Predictions of a model fitted to DFT for possibly hypothetical materials (not calculations).

Q: What does ML-r²SCAN+rVV10 give for Al<sub>3</sub>Sc(111) on a ZrO<sub>2</sub>(111) (baddeleyite type) substrate (remark: this method failed a lab check)?
A: The interfacial cleavage energy is 1.2 J/m^2.

Q: What does ML-r²SCAN+rVV10 give for Ta(110) on a GeO<sub>2</sub>(110) (rutile type) substrate (remark: this method failed a lab check)?
A: The interfacial cleavage energy is 2.8 J/m^2.

Q: What does ML-r²SCAN+rVV10 give for Mg(0001) on a N-terminated TaN(0001) (tungsten carbide type) substrate (remark: this method failed a lab check)?
A: The interfacial cleavage energy is 3.9 J/m^2.

Task: estimate the ML-r²SCAN+rVV10 result for Ag(111) on a wolframite-structured ZnWO<sub>4</sub>(010) substrate (remark: this method failed a lab check).
Answer: interfacial cleavage energy 0.7 J/m^2

Task: estimate the ML-r²SCAN+rVV10 result for Sb(0001) on a MnP-structured PtSi(210) substrate (remark: this method failed a lab check).
Answer: interfacial cleavage energy 1.0 J/m^2

Task: estimate the ML-r²SCAN+rVV10 result for Co(0001) on Al-ended V2AlC(0001) (211 MAX structure) (remark: this method failed a lab check).
Answer: interfacial cleavage energy 4.1 J/m^2

Task: estimate the ML-r²SCAN+rVV10 result for W(110) on a β-NaFeO2-structured LiGaO<sub>2</sub>(010) substrate (remark: this method failed a lab check).
Answer: interfacial cleavage energy 2.2 J/m^2

Task: estimate the ML-r²SCAN+rVV10 result for Na(110) on a K-terminated cubic perovskite-structured KMgF<sub>3</sub>(001) substrate (remark: this method failed a lab check).
Answer: interfacial cleavage energy 0.2 J/m^2

Q: What does ML-r²SCAN+rVV10 give for Cu(111) on Sr-ended SrZrO3(010) (orthorhombic perovskite structure) (remark: this method failed a lab check)?
A: The interfacial cleavage energy is 0.9 J/m^2.

Q: What does ML-r²SCAN+rVV10 give for Cr(110) on a Ta-terminated aluminium diboride-structured TaB<sub>2</sub>(0001) substrate (remark: this method failed a lab check)?
A: The interfacial cleavage energy is 5.0 J/m^2.

Task: estimate the ML-r²SCAN+rVV10 result for CuZn(110) on a ZrO<sub>2</sub>(001) (tetragonal zirconia type) substrate (remark: this method failed a lab check).
Answer: interfacial cleavage energy 0.8 J/m^2

Task: estimate the ML-r²SCAN+rVV10 result for Al<sub>3</sub>Sc(111) on an orthorhombic perovskite-structured LaScO<sub>3</sub>(010) substrate (remark: this method failed a lab check).
Answer: interfacial cleavage energy 1.5 J/m^2

Task: estimate the ML-r²SCAN+rVV10 result for Pd(001) on a C-terminated tungsten carbide-structured MoC(0001) substrate (remark: this method failed a lab check).
Answer: interfacial cleavage energy 5.1 J/m^2

Q: What does ML-r²SCAN+rVV10 give for Nb(110) on a Si-terminated A15-structured V<sub>3</sub>Si(111) substrate (remark: this method failed a lab check)?
A: The interfacial cleavage energy is 4.3 J/m^2.

Task: estimate the ML-r²SCAN+rVV10 result for Ir(001) on a rock salt-structured CaO(110) substrate (remark: this method failed a lab check).
Answer: interfacial cleavage energy 2.2 J/m^2

Task: estimate the ML-r²SCAN+rVV10 result for Ag(111) on a SiO<sub>2</sub>(101) (α-cristobalite type) substrate (remark: this method failed a lab check).
Answer: interfacial cleavage energy 0.3 J/m^2

Q: What does ML-r²SCAN+rVV10 give for Os(0001) on VB(111) (CrB structure) (remark: this method failed a lab check)?
A: The interfacial cleavage energy is 5.6 J/m^2.

Q: What does ML-r²SCAN+rVV10 give for RuAl(110) on Si3N4(10−10) (α-silicon nitride structure) (remark: this method failed a lab check)?
A: The interfacial cleavage energy is 2.7 J/m^2.

Q: What does ML-r²SCAN+rVV10 give for AgMg(110) on a rhenium diboride-structured ReB<sub>2</sub>(11−20) substrate (remark: this method failed a lab check)?
A: The interfacial cleavage energy is 3.1 J/m^2.

Q: What does ML-r²SCAN+rVV10 give for Mo(110) on a Si-terminated FeSi-structured CoSi(111) substrate (remark: this method failed a lab check)?
A: The interfacial cleavage energy is 4.5 J/m^2.

Q: What does ML-r²SCAN+rVV10 give for Os(0001) on a rock salt-structured NaCl(110) substrate (remark: this method failed a lab check)?
A: The interfacial cleavage energy is 0.6 J/m^2.

Task: estimate the ML-r²SCAN+rVV10 result for Sn(100) on BN(110) (zinc blende structure) (remark: this method failed a lab check).
Answer: interfacial cleavage energy 0.5 J/m^2

Task: estimate the ML-r²SCAN+rVV10 result for Fe(110) on a B-terminated aluminium diboride-structured AlB<sub>2</sub>(0001) substrate (remark: this method failed a lab check).
Answer: interfacial cleavage energy 4.6 J/m^2

Q: What does ML-r²SCAN+rVV10 give for Pd(001) on PdSi(011) (MnP structure) (remark: this method failed a lab check)?
A: The interfacial cleavage energy is 4.0 J/m^2.

Task: estimate the ML-r²SCAN+rVV10 result for CoAl(110) on a zircon-structured YVO<sub>4</sub>(110) substrate (remark: this method failed a lab check).
Answer: interfacial cleavage energy 1.0 J/m^2

Q: What does ML-r²SCAN+rVV10 give for CoAl(110) on GaN(11−20) (wurtzite structure) (remark: this method failed a lab check)?
A: The interfacial cleavage energy is 2.1 J/m^2.

Q: What does ML-r²SCAN+rVV10 give for RuAl(110) on a W-terminated tungsten carbide-structured WC(0001) substrate (remark: this method failed a lab check)?
A: The interfacial cleavage energy is 5.2 J/m^2.

Q: What does ML-r²SCAN+rVV10 give for Sb(0001) on a matlockite-structured LaOCl(001) substrate (remark: this method failed a lab check)?
A: The interfacial cleavage energy is 0.2 J/m^2.

Task: estimate the ML-r²SCAN+rVV10 result for W(110) on a TaN-terminated TaN(11−21) (ε-TaN type) substrate (remark: this method failed a lab check).
Answer: interfacial cleavage energy 4.0 J/m^2

Q: What does ML-r²SCAN+rVV10 give for Pt(111) on a wurtzite-structured ZnO(10−10) substrate (remark: this method failed a lab check)?
A: The interfacial cleavage energy is 1.7 J/m^2.

Task: estimate the ML-r²SCAN+rVV10 result for CuPd(110) on a FeSi-structured RhSi(001) substrate (remark: this method failed a lab check).
Answer: interfacial cleavage energy 3.3 J/m^2

Q: What does ML-r²SCAN+rVV10 give for Cu(001) on a berlinite-structured GaPO<sub>4</sub>(01−12) substrate (remark: this method failed a lab check)?
A: The interfacial cleavage energy is 1.0 J/m^2.